ML-r2SCAN+rVV10 with HSE06 band edges gives 1L-SnS on a Pb(111) electrode (remark: this method failed a lab check) a Schottky barrier to the conduction band of 0.77 eV.
ML-r2SCAN+rVV10 with HSE06 band edges gives monolayer PdS2 on VS2 (remark: this method failed a lab check) a Schottky barrier to the conduction band of 1.44 eV.
ML-r2SCAN+rVV10 with HSE06 band edges gives monolayer BiOBr on VSe2 (remark: this method failed a lab check) a Schottky barrier to the conduction band of 0.34 eV.
ML-r2SCAN+rVV10 with HSE06 band edges gives 1L-Sb$_2$Te$_3$ on a NbSe$_2$ electrode (remark: this method failed a lab check) a Schottky barrier to the conduction band of 0.55 eV.
ML-r2SCAN+rVV10 with HSE06 band edges gives 1L-ZrSe$_3$ on a Tl(0001) electrode (remark: this method failed a lab check) a Schottky barrier to the conduction band of 0.39 eV.
ML-r2SCAN+rVV10 with HSE06 band edges gives 1L-ZrS$_2$ on a Sn(101) electrode (remark: this method failed a lab check) a Schottky barrier to the conduction band of 0.32 eV.
ML-r2SCAN+rVV10 with HSE06 band edges predicts that 1L-GaS on a RhTe$_2$ electrode (remark: this method failed a lab check) has a Schottky barrier to the conduction band of 1.34 eV.
ML-r2SCAN+rVV10 with HSE06 band edges gives 1L-SnS on a Ni(111) electrode (remark: this method failed a lab check) a Schottky barrier to the conduction band of 0.77 eV.
ML-r2SCAN+rVV10 with HSE06 band edges gives 1L-PtS$_2$ on an Au(100) electrode (remark: this method failed a lab check) a Schottky barrier to the conduction band of 0.91 eV.
ML-r2SCAN+rVV10 with HSE06 band edges gives monolayer ZrS3 on VTe2 (remark: this method failed a lab check) a Schottky barrier to the conduction band of 0.27 eV.
ML-r2SCAN+rVV10 with HSE06 band edges predicts that 1L-TiS$_3$ on an Al(111) electrode (remark: this method failed a lab check) has a Schottky barrier to the conduction band of 0.16 eV.
ML-r2SCAN+rVV10 with HSE06 band edges predicts that 1L-PdSe$_2$ on a VN(100) electrode (remark: this method failed a lab check) has a Schottky barrier to the conduction band of 0.55 eV.
ML-r2SCAN+rVV10 with HSE06 band edges predicts that monolayer ZrS3 on TaN(110) (remark: this method failed a lab check) has a Schottky barrier to the conduction band of -0.07 eV.
ML-r2SCAN+rVV10 with HSE06 band edges predicts that monolayer HfSe2 on Mg(10-10) (remark: this method failed a lab check) has a Schottky barrier to the conduction band of 0.16 eV.
ML-r2SCAN+rVV10 with HSE06 band edges predicts that 1L-PtSe$_2$ on a Ru(10$\bar{1}$0) electrode (remark: this method failed a lab check) has a Schottky barrier to the conduction band of 1.32 eV.
ML-r2SCAN+rVV10 with HSE06 band edges predicts that 1L-MoSi$_2$N$_4$ on an Ir(111) electrode (remark: this method failed a lab check) has a Schottky barrier to the conduction band of 1.22 eV.
ML-r2SCAN+rVV10 with HSE06 band edges gives monolayer SnSe on TaC(100) (remark: this method failed a lab check) a Schottky barrier to the conduction band of 0.36 eV.
ML-r2SCAN+rVV10 with HSE06 band edges predicts that 1L-α-In$_2$Se$_3$ (tetrahedral In down) on a Co(0001) electrode (remark: this method failed a lab check) has a Schottky barrier to the conduction band of 0.14 eV.
ML-r2SCAN+rVV10 with HSE06 band edges predicts that monolayer MoSSe (Se side down) on Nb(110) (remark: this method failed a lab check) has a Schottky barrier to the conduction band of 0.88 eV.
ML-r2SCAN+rVV10 with HSE06 band edges gives monolayer ZrS2 on ZrSiSe (remark: this method failed a lab check) a Schottky barrier to the conduction band of 0.28 eV.
ML-r2SCAN+rVV10 with HSE06 band edges gives 1L-arsenene on a HfTe$_2$ electrode (remark: this method failed a lab check) a Schottky barrier to the conduction band of 1.27 eV.
ML-r2SCAN+rVV10 with HSE06 band edges predicts that monolayer GaS on VS2 (remark: this method failed a lab check) has a Schottky barrier to the conduction band of 1.96 eV.
ML-r2SCAN+rVV10 with HSE06 band edges gives monolayer PtSe2 on VS2 (remark: this method failed a lab check) a Schottky barrier to the conduction band of 1.23 eV.
ML-r2SCAN+rVV10 with HSE06 band edges predicts that 1L-ZrS$_3$ on a Ti$_2$CCl$_2$ electrode (remark: this method failed a lab check) has a Schottky barrier to the conduction band of 0.23 eV.
ML-r2SCAN+rVV10 with HSE06 band edges predicts that monolayer arsenene on Au(100) (remark: this method failed a lab check) has a Schottky barrier to the conduction band of 0.73 eV.
ML-r2SCAN+rVV10 with HSE06 band edges predicts that 1L-SnO on a Fe(110) electrode (remark: this method failed a lab check) has a Schottky barrier to the conduction band of 1.66 eV.
ML-r2SCAN+rVV10 with HSE06 band edges predicts that 1L-phosphorene on a Nb(110) electrode (remark: this method failed a lab check) has a Schottky barrier to the conduction band of 0.60 eV.
ML-r2SCAN+rVV10 with HSE06 band edges gives monolayer WS2 on NiTe2 (remark: this method failed a lab check) a Schottky barrier to the conduction band of 0.84 eV.
ML-r2SCAN+rVV10 with HSE06 band edges predicts that 1L-InSe on a Mo(110) electrode (remark: this method failed a lab check) has a Schottky barrier to the conduction band of 1.00 eV.
ML-r2SCAN+rVV10 with HSE06 band edges gives 1L-PtSe$_2$ on an Ag(100) electrode (remark: this method failed a lab check) a Schottky barrier to the conduction band of 0.75 eV.
ML-r2SCAN+rVV10 with HSE06 band edges predicts that 1L-α-In$_2$Se$_3$ (octahedral In down) on an IrO$_2$(110) electrode (remark: this method failed a lab check) has a Schottky barrier to the conduction band of 0.13 eV.
ML-r2SCAN+rVV10 with HSE06 band edges predicts that 1L-WSi$_2$N$_4$ on a Td-MoTe$_2$ electrode (remark: this method failed a lab check) has a Schottky barrier to the conduction band of 1.68 eV.